| Crystal | Symmetry | Case | Functional | Remark | Result |
|---|---|---|---|---|---|
| amorphous Mg60Ti23Ga17 oxide | - | - | ML-DFT-r2SCAN | a learned potential made the glass | energy of formation -2.81 eV atom⁻¹ |
| K₂InNpCl₆ (1 0 -1) | C2/m | from the bulk band edges | ML-r²SCAN+rVV10 | - | ionization potential (IP) 4.83 eV |
| RbNaNdNbO₅ | P-1 | - | ML-DFT-r2SCAN | - | mh* 5.1 mₑ |
| crystalline Nb3ScC4 on amorphous Al2O3 | - | - | ML-DFT-r2SCAN | a learned potential made the glass | ideal work of separation with unrelaxed surfaces 1.58 J/m2 |